Surrogate-model predictions

surrogate r²SCAN+rVV10 predicts that praseodymium dihydride (111) [Fm-3m]/calcium (110) [Fm-3m] has a work of interfacial separation of 0.92 J/m^2.